Machine-learning estimates for materials that may not exist (not first-principles results).

* Tl$_8$Fe$_8$Cl$_{21}$F$_3$ (space group Fdd2): ML-r2SCAN+U+rVV10 electron effective mass 9 electron masses
* C10H20Cl2CuB4O10 (space group P-1): ML-r2SCAN+rVV10 electron effective mass 25 electron masses
* Cs$_4$Y$_3$Sc$_2$AgSe$_{10}$ (space group P$\bar{3}$): ML-r2SCAN+rVV10 electron effective mass 1.0 electron masses
* Cs$_2$PbNiCl$_6$ (space group Fm$\bar{3}$m): ML-r2SCAN+U+rVV10 electron effective mass 2.1 electron masses
* Mg$_2$Cd$_{10}$Hg$_3$Te$_{15}$ (space group Cmc2$_1$): ML-DFT-r2SCAN electron effective mass 0.10 electron masses
* Na$_4$Mo$_5$O$_{17}$ (space group P$\bar{1}$): ML-DFT-r2SCAN electron effective mass 14 electron masses
* GdEr$_3$W$_3$SeCl$_4$O$_{15}$ (space group C2/m): ML-DFT-r2SCAN electron effective mass 5 electron masses
* C$_{14}$H$_{15}$BrO (space group P2$_1$): ML-r2SCAN+rVV10 electron effective mass 6 electron masses
* Sr$_5$Y$_6$O$_{13}$ (space group P3): ML-r2SCAN+rVV10 electron effective mass 0.9 electron masses
* MnCrF$_{10}$ (space group P4$_2$/mmc): ML-r2SCAN+U electron effective mass 4 electron masses
* KNa$_2$PO$_2$S$_2$ (space group C2): ML-DFT-r2SCAN electron effective mass 0.5 electron masses
* SiB2O5 (space group P212121): ML-DFT-r2SCAN electron effective mass 0.6 electron masses